# Estimates from a network trained on simulations for real and hypothetical materials (not simulated directly)

| Formula | Functional | Remark | Interfacial cleavage energy [J/m2] |
|---|---|---|---|
| TiN (001) on top of PtCoO2 (11−20) | ML-r²SCAN+rVV10 | this method failed a lab check | 2.42 |
| Zn (0001) on top of Ti-terminated Ti2AlN (0001) | ML-r²SCAN+rVV10 | this method failed a lab check | 3.54 |
| Cu (001) on top of Pt2Si (101) | ML-r²SCAN+rVV10 | this method failed a lab check | 2.92 |
| AgMg(110) on YTaO4(010) (M′-fergusonite structure) | ML-r²SCAN+rVV10 | this method failed a lab check | 0.67 |
| Na (110) on top of AlPO4 (10−12) | ML-r²SCAN+rVV10 | this method failed a lab check | 0.53 |
| TiAl(101) on B-ended ScB2(11−21) (aluminium diboride structure) | ML-r²SCAN+rVV10 | this method failed a lab check | 4.32 |
| Ni (111) on top of NiSi (011) | ML-r²SCAN+rVV10 | this method failed a lab check | 3.81 |
| CuAu (101) on top of BeO (11−20) | ML-r²SCAN+rVV10 | this method failed a lab check | 0.59 |
| Ni (111) on top of NaF (110) | ML-r²SCAN+rVV10 | this method failed a lab check | 0.63 |
| Cu (111) on top of CdF2 (111) | ML-r²SCAN+rVV10 | this method failed a lab check | 0.78 |
| Na (110) on top of α-cristobalite-structured SiO2 (101) | ML-r²SCAN+rVV10 | this method failed a lab check | 0.20 |
| W (110) on top of CaO (001) | ML-r²SCAN+rVV10 | this method failed a lab check | 1.14 |
| NiAl(110) on YAlO3(100) (orthorhombic perovskite structure) | ML-r²SCAN+rVV10 | this method failed a lab check | 1.40 |
| TiAl(101) on VC(001) (rock salt structure) | ML-r²SCAN+rVV10 | this method failed a lab check | 3.09 |
| V(110) on AlN(10−10) (wurtzite structure) | ML-r²SCAN+rVV10 | this method failed a lab check | 3.26 |
| Ce(001) on Ti-ended Ti5Si3(0001) (Mn5Si3 structure) | ML-r²SCAN+rVV10 | this method failed a lab check | 2.73 |
| Al (001) on top of LaScO3 (001) | ML-r²SCAN+rVV10 | this method failed a lab check | 1.40 |
| Sn(100) on B-ended ScB2(11−21) (aluminium diboride structure) | ML-r²SCAN+rVV10 | this method failed a lab check | 1.90 |
| Au (001) on top of AlF3 (11−20) | ML-r²SCAN+rVV10 | this method failed a lab check | 0.26 |
| Ru (0001) on top of Ti-terminated Ti2AlC (0001) | ML-r²SCAN+rVV10 | this method failed a lab check | 5.87 |
| Rh(001) on AlN(11−20) (wurtzite structure) | ML-r²SCAN+rVV10 | this method failed a lab check | 2.72 |
| Ga (010) on top of ZnO (11−20) | ML-r²SCAN+rVV10 | this method failed a lab check | 1.32 |
| Ru (0001) on top of TiB (210) | ML-r²SCAN+rVV10 | this method failed a lab check | 5.03 |
| Rh (111) on top of NaCl (001) | ML-r²SCAN+rVV10 | this method failed a lab check | 0.54 |